Crystal, Symmetry, Functional, Bulk modulus K [GPa]
tetragonal Li10MgNi2MoN3, "P4/mmm, No. 123", ML-r2SCAN meta-GGA, 56
hexagonal RbAlO2 (rubidium aluminate), "P6_3/mmc, No. 194", ML-r2SCAN meta-GGA, 121
Ru3GeSi2, P-3m1, ML-r2SCAN meta-GGA, 259
Mg2IrIn, Cmcm, ML-r2SCAN meta-GGA, 86